# A fitted model's guesses for known or invented materials

We ran ML-r2SCAN+U on NiAg2SrF6 (No. 4) and found that its hole mass is 11.5 m_e.
When C12H17Cl3N2Pd (No. 2) is calculated with ML-r2SCAN+rVV10, the hole mass is 15.7 m_e.
We ran ML-r2SCAN+rVV10 on Zn2RaP2 (No. 139) and found that its hole mass is 0.48 m_e.
We ran ML-r2SCAN on Rh3Ag3Al2Rb2S10 (No. 2) and found that its hole mass is 2.04 m_e.
We ran ML-r2SCAN on strontium phosphinate (No. 15) and found that its hole mass is 4.1 m_e.
When In4Rb4As3PO2 (No. 2) is calculated with ML-r2SCAN+rVV10, the hole mass is 1.20 m_e.
We ran ML-r2SCAN on Al12Bi2Sr6O27 (No. 146) and found that its hole mass is 10.8 m_e.
We ran ML-r2SCAN+rVV10 on MnRb2SiS4 (No. 70) and found that its hole mass is 9.0 m_e.
When KYMo2O8 (P-3m1) is calculated with ML-r2SCAN, the hole mass is 4.2 m_e.
When PaLi2SbN4 (No. 119) is calculated with ML-r2SCAN, the hole mass is 0.85 m_e.
We ran ML-r2SCAN on RuK2Te3O12 (No. 166) and found that its hole mass is 6.1 m_e.
We ran ML-r2SCAN+U on dizinc titanate (No. 15) and found that its hole mass is 2.22 m_e.
We ran ML-r2SCAN on HfAgON (No. 123) and found that its hole mass is 0.50 m_e.
When WMo2Ni6O15 (No. 141) is calculated with an ML model of a calculation of effective masses (r2SCAN on HSE06's structure, without spin-orbit coupling), the mean hole mass is 4.7 mₑ.
We ran ML-r2SCAN+rVV10 on BeRbP (No. 62) and found that its hole mass is 0.83 m_e.
We ran ML-r2SCAN on Bi3O2S2F (No. 107) and found that its hole mass is 0.73 m_e.
We ran ML-r2SCAN+rVV10 on Rb2TaI2Cl4 (I4/mmm) and found that its hole mass is 3.9 m_e.
When FeCa5S6 (No. 12) is calculated with ML-r2SCAN+rVV10, the hole mass is 13.9 m_e.
We ran ML-r2SCAN on TlSnHgSe2 (P42/m) and found that its hole mass is 0.69 m_e.
We ran ML-r2SCAN+rVV10 on (VH4)2S2O8 (P21/c) and found that its hole mass is 17.6 m_e.
When LaBiIn2O2Te2 (P4mm) is calculated with ML-r2SCAN, the hole mass is 0.35 m_e.
When MgCs2S3 (No. 12) is calculated with ML-r2SCAN+rVV10, the hole mass is 2.93 m_e.
We ran ML-r2SCAN on Cu(SH)2 (P212121) and found that its hole mass is 2.22 m_e.
We ran ML-r2SCAN+rVV10 on C24H24N2O8 (No. 2) and found that its hole mass is 8.8 m_e.
We ran ML-r2SCAN+rVV10 on PbCaCl4 (No. 36) and found that its hole mass is 2.04 m_e.
When Ca2SiO4 (Fd-3m) is calculated with ML-r2SCAN+rVV10, averaged at 300 K, the mean hole mass is 2.22 mₑ.
When ZnCd2TeO6 (No. 146) is calculated with ML-r2SCAN, the hole mass is 3.4 m_e.
When PbTlMn3I9 (No. 62) is calculated with ML-r2SCAN+U+rVV10, the hole mass is 1.80 m_e.
We ran ML-r2SCAN+rVV10 on C7H12ClNO3Mo (No. 2) and found that its hole mass is 16.8 m_e.
When Ti2Cu3Tl3S8 (No. 5) is calculated with ML-r2SCAN, the hole mass is 2.08 m_e.
When C16H11AgN4O3 (No. 6) is calculated with ML-r2SCAN+rVV10, the hole mass is 5.9 m_e.
We ran ML-r2SCAN+rVV10 on TaK3Te3O (No. 160) and found that its hole mass is 0.99 m_e.